amorphous Ta66Bi34 oxide
functional: ML-r²SCAN+rVV10
remark: a learned potential made the glass
density: 8.12 g/cm³

VCoSi/6H-SiC (0001) interface
functional: ML-r²SCAN with HSE06 band edges
remark: this method failed a lab check
electron barrier: 0.93 eV